{"formula": "Ti11Ca", "sg": "I41/amd", "xc": "ML-DFT-r2SCAN", "ρλ along the worst axis [×10⁻¹⁶ Ω m²]": 38.2}
{"formula": "Ag2Cd5Zn5Ti6", "sg": "Cmmm", "xc": "ML-DFT-r2SCAN", "ρλ along the worst axis [×10⁻¹⁶ Ω m²]": 53}
{"formula": "SnNi2Sc3Y", "sg": "P42/mnm", "xc": "ML-DFT-r2SCAN", "ρλ along the worst axis [×10⁻¹⁶ Ω m²]": 33.9}
{"formula": "SnPdRhSrSi", "sg": "P4/nmm", "xc": "ML-DFT-r2SCAN", "ρλ along the worst axis [×10⁻¹⁶ Ω m²]": 26.7}
{"formula": "Ti5As3", "sg": "P63/mcm", "xc": "ML-DFT-r2SCAN", "ρλ along the worst axis [×10⁻¹⁶ Ω m²]": 23.9}
{"formula": "PdSr3Te2O9", "sg": "P-3m1", "xc": "ML-DFT-r2SCAN", "ρλ along the worst axis [×10⁻¹⁶ Ω m²]": 283}
{"formula": "La2GePd9", "sg": "P4/mmm", "xc": "ML-DFT-r2SCAN", "ρλ along the worst axis [×10⁻¹⁶ Ω m²]": 34.3}
{"formula": "Pd2Bi3Zn7V", "sg": "C2/m", "xc": "ML-DFT-r2SCAN", "ρλ along the worst axis [×10⁻¹⁶ Ω m²]": 60}
{"formula": "La2Cu3RhZn4", "sg": "P-4m2", "xc": "ML-DFT-r2SCAN", "ρλ along the worst axis [×10⁻¹⁶ Ω m²]": 25.5}
{"formula": "Pd6YGe", "sg": "P4/mmm", "xc": "ML-DFT-r2SCAN", "ρλ along the worst axis [×10⁻¹⁶ Ω m²]": 24.8}
{"formula": "Ga2Rh5Si", "sg": "Pbam", "xc": "ML-DFT-r2SCAN", "ρλ along the worst axis [×10⁻¹⁶ Ω m²]": 28.5}
{"formula": "Au3CeCa2Na2K", "sg": "P2/m", "xc": "ML-DFT-r2SCAN", "ρλ along the worst axis [×10⁻¹⁶ Ω m²]": 53}
{"formula": "In2ZnRh2", "sg": "C2/m", "xc": "ML-DFT-r2SCAN", "ρλ along the worst axis [×10⁻¹⁶ Ω m²]": 20.4}
{"formula": "Pt9Pd4Zn3", "sg": "P2/m", "xc": "ML-DFT-r2SCAN", "ρλ along the worst axis [×10⁻¹⁶ Ω m²]": 19.6}
{"formula": "AuGd2Si2", "sg": "Immm", "xc": "ML-DFT-r2SCAN", "ρλ along the worst axis [×10⁻¹⁶ Ω m²]": 32.9}
{"formula": "Pt2VNb", "sg": "P4/mmm", "xc": "ML-DFT-r2SCAN", "ρλ along the worst axis [×10⁻¹⁶ Ω m²]": 10.9}
{"formula": "Pd3Sn4Nb6Ca3Li8", "sg": "I-42d", "xc": "ML-DFT-r2SCAN", "ρλ along the worst axis [×10⁻¹⁶ Ω m²]": 134}
{"formula": "In2Zn15Ba2", "sg": "Fmmm", "xc": "ML-DFT-r2SCAN", "ρλ along the worst axis [×10⁻¹⁶ Ω m²]": 25.0}
{"formula": "Zn8FeMg3", "sg": "R3m", "xc": "ML-DFT-r2SCAN", "ρλ along the worst axis [×10⁻¹⁶ Ω m²]": 27.1}
{"formula": "NiNbSi2", "sg": "P4/nmm", "xc": "ML-DFT-r2SCAN", "ρλ along the worst axis [×10⁻¹⁶ Ω m²]": 31.2}
{"formula": "Mo2SiPt5", "sg": "Pbam", "xc": "ML-DFT-r2SCAN", "ρλ along the worst axis [×10⁻¹⁶ Ω m²]": 23.1}
{"formula": "AgLa2Ba", "sg": "C2/m", "xc": "ML-DFT-r2SCAN", "ρλ along the worst axis [×10⁻¹⁶ Ω m²]": 38.0}
{"formula": "InRu2Mg2", "sg": "Immm", "xc": "ML-DFT-r2SCAN", "ρλ along the worst axis [×10⁻¹⁶ Ω m²]": 43.9}
{"formula": "tantalum trialuminide (TaAl3)", "sg": "C2/m", "xc": "ML-DFT-r2SCAN", "ρλ along the worst axis [×10⁻¹⁶ Ω m²]": 124}